Surrogate-model predictions

| Formula | Method | Remark | Work of separation W_sep [J/m2] |
|---|---|---|---|
| P4/mmm PdHg(101) on R-3m CuAlO2(01-12) | surrogate r2SCAN+rVV10 | this method failed a lab check: work of separation | 0.79 |